Estimated by a model fitted to DFT

## antiferrodistortive SrTiO3, single Fe atom replacing Ti next to F at a site normally held by O
estimated HSE06 results
remark: shallow levels aren't counted
+1/0 ionization level above the VBM: 0.86 eV

## polar orthorhombic HfO2, 1NN complex of interstitial Cr with a single Sr atom replacing Hf
ML-predicted HSE06 results
remark: shallow levels aren't counted
E(+2/+1) − E_VBM: 1.73 eV

## ZrSiO4 (I41/amd), As on the O site next to Na substituting for Si
ML-predicted HSE06 results
remark: shallow levels aren't counted
ε(+1/0) − E_V: 2.8 eV

## rutile GeO2, Mg_Ge-Co_i complex
ML-HSE06 results
remark: shallow levels aren't counted
energy of the +3/+2 transition above the valence band top: 0.01 eV

## β-Si3N4, Hf at a site normally held by Si and a single C interstitial side by side
ML-predicted HSE06 results
remark: shallow levels aren't counted
thermodynamic -1/-2 level above the valence band: 3.65 eV

## wurtzite ZnO (P63mc), Fe on Zn's site next to interstitial Cl
ML-HSE06 results
remark: shallow levels aren't counted
transition level for +2/+1 relative to the VBM: 0.99 eV

## zincblende Si0.5Ge0.5, H interstitial defect neighboring a vanadium substitutional on Si, modeled as an ordered alloy
ML-estimated HSE06 results
remark: shallow levels aren't counted
transition level ε(-/0) measured from the VBM: 0.86 eV

## α-quartz SiO2, nearest-neighbour configuration of a single F interstitial and one O atom in an interstitial position
surrogate HSE06 results
remark: shallow levels aren't counted
transition level above valence band (-1/-3): 5.3 eV

## monoclinic ZrO2, nearest-neighbour configuration of N at a site normally held by O and As substituting for Zr
ML-predicted HSE06 results
remark: shallow levels aren't counted
ε(+5/+4) − E_V: 0.81 eV

## 4H-SiC, single Ba atom replacing C and the Be_C substitutional defect on neighbouring sites
ML-predicted HSE06 results
remark: shallow levels aren't counted
+1/0 level relative to the VBM: 1.03 eV

## wurtzite AlN, nearest-neighbor pair of Mn replacing an Al atom and a Hf_Al substitution
ML-estimated HSE06 results
remark: shallow levels aren't counted
E(+2/+1) − E_VBM: 0.76 eV

## fluorite CaF2, Sn atom occupying a Ca site next to an extra, interstitial Co atom
estimated HSE06 results
remark: shallow levels aren't counted
0/-1 charge-state transition energy above the VBM: 7.83 eV

## zinc-blende GaP, C_i interstitial beside F substituting for P
ML-estimated HSE06 results
remark: shallow levels aren't counted
0/-1 ionization level above the VBM: 1.79 eV

## litharge-type SnO, As in place of one O atom next to the O vacancy
estimated HSE06 results
remark: shallow levels aren't counted
thermodynamic charge transition level (+1/-1) from the valence band: 0.52 eV

## α-Al2O3, Sn_Al-H_i pair
ML-HSE06 results
remark: shallow levels aren't counted
-1/-2 ionization level above the VBM: 6.6 eV

## β-Ga2O3, complex of substitutional Be on the Ga sublattice and a Na_i interstitial
ML-HSE06 results
remark: shallow levels aren't counted
transition level for +1/0 relative to the VBM: 0.61 eV

## rutile SnO2 (P42/mnm), Ta on the Sn sublattice and Li occupying one Sn site side by side
surrogate HSE06 results
remark: shallow levels aren't counted
0/-1 thermodynamic level (from VBM): 0.91 eV

## cubic BN, Co_i interstitial beside a vacancy on the N site
ML-estimated HSE06 results
remark: shallow levels aren't counted
thermodynamic +2/+1 level above the valence band: 2.33 eV

## zinc-blende ZnS (F-43m), Sb on Zn's site next to Se on S's site
estimated HSE06 results
remark: shallow levels aren't counted
(+1/0) level measured from the valence band maximum: 2.44 eV

## Hf0.5Zr0.5O2 in hafnia's polar orthorhombic form, with Hf and Zr in alternate (001) planes, first-neighbour pair formed by the Ti_Hf substitutional defect and In substituting for Hf
estimated HSE06 results
remark: shallow levels aren't counted
position of the +1/0 level above the VBM: 0.63 eV

## rhombohedral perovskite LaAlO3, B on the La sublattice adjacent to substitutional Nb on the La site
estimated HSE06 results
remark: shallow levels aren't counted
ε(+1/0) − E_V: 3.72 eV

## fluorite CeO2, W atom occupying a Ce site beside Sn substituting for Ce
ML-predicted HSE06 results
remark: shallow levels aren't counted
transition level above valence band (+3/+2): 0.37 eV

## zinc-blende ZnTe, Si substituting for Zn beside a B_Zn substitution
ML-HSE06 results
remark: shallow levels aren't counted
transition level above valence band (+3/+1): 0.87 eV

## wurtzite BeO, V_Be defect with the Ni_i defect as its nearest neighbour
ML-estimated HSE06 results
remark: shallow levels aren't counted
0/-1 level relative to the VBM: 4.58 eV

## cubic Y2O3 (Ia-3), one Sr atom in place of a host Y atom as a nearest neighbour of a single Co interstitial
ML-HSE06 results
remark: shallow levels aren't counted
-1/-2 ionization level above the VBM: 5.49 eV

## InGaZnO4 (P2/m), complex of a B_Zn substitution and an oxygen vacancy, an ordered alloy
surrogate HSE06 results
remark: shallow levels aren't counted
ε(+3/+1) − E_V: 2.59 eV

## wurtzite GaN, N vacancy paired with an extra, interstitial O atom
ML-HSE06 results
remark: shallow levels aren't counted
thermodynamic +2/+1 level above the valence band: 0.3 eV

## zinc-blende InP, Li interstitial adjacent to an extra Be atom between lattice sites
ML-estimated HSE06 results
remark: shallow levels aren't counted
(+3/+1) level measured from the valence band maximum: 0.9 eV

## diamond, O replacing a C atom beside N on the C site
surrogate HSE06 results
remark: shallow levels aren't counted
position of the +1/0 level above the VBM: 2.21 eV

## zinc-blende BAs, molybdenum on the boron site next to a lithium interstitial
ML-predicted HSE06 results
remark: shallow levels aren't counted
transition level above valence band (+2/+1): 0.59 eV

## hafnon, HfSiO4, P on O's site next to Sn on Si's site
ML-predicted HSE06 results
remark: shallow levels aren't counted
transition level for +7/+5 relative to the VBM: 0 eV

## 2H-MoS2, aluminum atom occupying a molybdenum site paired with substitutional fluorine on the sulfur sublattice
surrogate HSE06 results
remark: shallow levels aren't counted
E(-1/-2) − E_VBM: 0.68 eV